Ga5MgTi7V2 [Immm] / ML-r²SCAN / colour CIELAB (L*) 78.8
Ba2Bi5Ga3 [P-4m2] / ML-r²SCAN / permittivity at 633 nm (ε2) 23.4
Ag2GeGaSe4 [I-4] / ML-r2SCAN+rVV10 / volume 25.3 Å³/atom
Ca2O8RaV2 [P222_1] / ML-r²SCAN / strongest infrared line's intensity 1702 km/mol
CaRuO4 [Pnc2], at 300 K / ML-r²SCAN / frequency below which heat is carried (50%) 70.4 cm-1
Ca2O3 [Fdd2] / ML-r²SCAN / electron density of states mass 3.3 m_e
C8H11Br3Ti [P-1] / ML-r2SCAN+rVV10 / net magnetic moment 0.000 μB/atom
Co6Ni2Ti3Zn2Zr4 [F-43m] / ML-r²SCAN / resistivity times mean free path 23.3 ×10⁻¹⁶ Ω m²
Ag3B3HgS8Sr [F222] / ML-r²SCAN / reflectance below the gap 0.183
BF6GaMg [P-31c] / ML-r2SCAN+U and HSE06 / total infrared intensity 3575 km/mol
Cr4CuGeTe8 [F-43m] / ML-r²SCAN / reflectance (650 nm) 39.7 %
OSe2Zn3 [Cc] / ML-r2SCAN+rVV10 and r2SCAN / largest longitudinal g 33 mV m/N